{"formula": "BaScO", "sg": "#143", "xc": "ML-r2SCAN", "Fermi-level density of states [per eV per atom]": 0.37}
{"formula": "Ge₇H₆N₄S", "sg": "#2", "xc": "ML-r²SCAN+rVV10 shifted to the HSE06 gap", "optical birefringence at 589 nm": 0.23}
{"formula": "Ba₂NbO₄", "sg": "#139", "xc": "ML-r2SCAN", "real part ε1 of the complex permittivity for 633 nm light": 2}
{"formula": "ordered V₂Mn₃In₀.₅Ga₀.₅", "sg": "#164", "xc": "ML-PBEsol", "largest atom-resolved magnetic moment [Bohr magnetons]": 1.0}
{"formula": "Ca₇Hf₄Ti₂O₁₉", "sg": "#74", "xc": "ML-r2SCAN", "predicted smallest same-k valence-to-conduction gap with SOC [eV]": 3.2}
{"formula": "Y₄MgZn₄Au", "sg": "#71", "xc": "ML-r2SCAN", "lowest plasmon energy [eV]": 13}
{"formula": "CdSbP", "sg": "#24", "xc": "ML-r2SCAN", "frequency of the highest polar LO mode [cm^-1]": 345}
{"formula": "Y₂ZnSiO₆", "sg": "#14", "xc": "ML-r²SCAN + spin-orbit coupling", "conduction-band spin splitting Δc [meV]": 0}
{"formula": "LaNi₂Sb₂", "sg": "#129", "xc": "ML-r2SCAN", "absorption cross section per particle volume (C_abs/V) for a small sphere immersed in water, 700 to 1350 nm [μm²/μm³]": 7.1}
{"formula": "Ba3Sn11", "sg": "Immm", "xc": "ML-r2SCAN", "unscreened Drude ħω_p [eV]": 4.1}
{"formula": "RuMo₇", "sg": "#229", "xc": "ML-r2SCAN", "Poisson's ratio ν": 0.30}
{"formula": "BaPBS4", "sg": "C2/m", "xc": "ML-r2SCAN", "electron density-of-states effective mass [m_0]": 1.9}